Estimates, from a fitted model

For each compound: ML-estimated bulk modulus [gigapascals]; ML-estimated mean atomic volume [Å³]
SbSCl is 24, 25.1
SrReH₉ is 26, 9.66
Ba₀.₄₂Ni₄Sn₃.₁Sb₈.₉ is 78, 23.0
orthorhombic Na₂OsCCl₅O [Pna2₁] is 14, 23.3
Ba3K4H10 is 19, 21.0
KNi₂O₂ is 62, 14.24
AlCoO3 is 240, 8.56
tetragonal BaLa₂PdO₅ [P4/mbm] is 120, 15.44